Surrogate-model predictions for possibly hypothetical materials (not simulated directly).

Rh(001)–orthorhombic perovskite-structured LaScO₃(010) interface / ML-r2SCAN+rVV10 (remark: this method failed a lab check) / contact angle θ: 116 degrees
MnNbZn₅Pd₈ (I4/mmm, #139) / ML-DFT-r2SCAN / plasma frequency along the direction where it is highest: 3.9 eV
CaGeS₂ (P4/nmm, #129) / ML-r2SCAN+rVV10 / hole eff. mass (ab plane): 0.10 m_0
LaCuSeTe (C2, #5) / ML-DFT-r2SCAN / centroid of the phonon DOS: 113 cm-1
RaCa₂Zr₂O₇ (Imm2, #44) / ML-DFT-r2SCAN / phonon free energy Fph(1000 K): -268 meV per atom
TiRu₂Si₂ (I4/mmm, #139) / ML-DFT-r2SCAN / reflection dip wavelength λ_dip: 538 nm
CaLaTiAl₂Si₃O₁₂(OH) (P2₁/m, #11) / ML-DFT-r2SCAN / Debye temp.: 650 K
WAs₂S₂ (Pc, #7) / ML-r2SCAN+rVV10 / estimated volume deformation potential of the minimum direct band gap: 1.1 eV
Mg2BrCl3 (R-3m), S on Cl's site, in the growth that favours it most / ML-r2SCAN+rVV10 with HSE06 band edges (remark: further charges may be stable) / formation energy E_f of the defect with charge +2 for a Fermi level at the top of the valence band: 0.3 eV
Ag₅BiS₄ (Immm, #71) / ML-DFT-r2SCAN / energy of the next conduction band above the lowest one: 0.7 eV
Rb3TlO2 (Pnma) / ML-DFT-r2SCAN / Young's modulus E: 28 GPa
MgAl₂C₂ (P3m1, #156) / ML-DFT-r2SCAN / polaron-renormalized hole effective mass: 1.3 m_0
Pa₂U₂C₃ (C2/m, #12) / ML-DFT-r2SCAN / Poisson ratio (ν): 0.27
Rb2ZrI4Br2 (I4/mmm) / ML-r2SCAN+rVV10 / energy spacing of the two uppermost valence bands: 0.13 eV
YAlBi₃ (Pnma, #62) / ML-DFT-r2SCAN / ħω_p (intraband, unscreened): 3.4 eV
ordered BaAs₁.₅P₀.₅ (Amm2, #38) / ML-DFT-r2SCAN / lowest bare plasma energy over all polarisations: 0.9 eV